1. Lu$_2$Mo$_4$O$_{15}$ (P2$_1$/c), at 300 kelvin: ML-r2SCAN+U κ$_{lat}$ without phonon-isotope scattering 1.19 W m⁻¹ K⁻¹
2. K$_3$Na$_2$ScI$_4$O$_{18}$ (C2), at 300 kelvin: ML-r2SCAN κ$_{lat}$ without phonon-isotope scattering 0.94 W m⁻¹ K⁻¹
3. As2InK2Rb (Pbcm): ML-r2SCAN+rVV10 isotropic average of the lattice thermal conductivity tensor at 300 K without isotopic disorder (phonon Boltzmann equation, r2SCAN meta-GGA) 0.72 W m⁻¹ K⁻¹
4. Sc2GeO5 (C2/c), at 300 K: ML-r2SCAN κ$_{lat}$ without phonon-isotope scattering 8.9 W m⁻¹ K⁻¹
5. CuNiSbS$_3$ (P2$_1$2$_1$2$_1$), temperature: 300: ML-r2SCAN+rVV10 isotropic average of the lattice thermal conductivity tensor at 300 K without isotopic disorder (phonon Boltzmann equation, r2SCAN meta-GGA) 2.96 W m⁻¹ K⁻¹
6. phosphorus trichloride (R$\bar{3}$), at 300 kelvin: ML-r2SCAN+rVV10 κ$_{lat}$ without phonon-isotope scattering 0.77 W m⁻¹ K⁻¹
7. InGa$_3$Sb$_4$ (P$\bar{4}$3m), at 300 kelvin: ML-r2SCAN κ$_{lat}$ without phonon-isotope scattering 18.2 W m⁻¹ K⁻¹
8. CaSb$_2$Bi$_2$O$_7$ (R$\bar{3}$), at 300 kelvin: ML-r2SCAN κ$_{lat}$ without phonon-isotope scattering 2.06 W m⁻¹ K⁻¹